Machine-learning estimates, not calculations

| formula | functional | remark | work of separation [J m⁻²] |
|---|---|---|---|
| Pm-3m NbIr3(100) on Pnma YScO3(001) | surrogate r2SCAN+rVV10 | this method failed a lab check: work of separation | 2.28 |
| orthorhombic SrHfO3(010) grown on tetragonal AgIn5Se8(001) | surrogate r2SCAN+rVV10 | - | 0.71 |
| cubic V3Si(100) grown on zircon-type ZrSiO4(110) | surrogate r2SCAN+rVV10 | this method failed a lab check: work of separation | 1.52 |
| I4/mcm TiSb2(112) on Pm-3m ScPt(111) | surrogate r2SCAN+rVV10 | - | 2.06 |
| tetragonal MoO2(100) grown on rhombohedral Bi(01-12) | surrogate r2SCAN+rVV10 | - | 0.46 |
| rhombohedral Bi4Se3(0001) grown on WC-type ZrTe(11-20) | surrogate r2SCAN+rVV10 | - | 0.98 |
| rhombohedral Bi2Te3(0001) grown on tetragonal BaCu2O2(100) | surrogate r2SCAN+rVV10 | - | 0.54 |
| marcasite-type NiSb2(010) grown on cubic TiRu(100) | surrogate r2SCAN+rVV10 | - | 2.98 |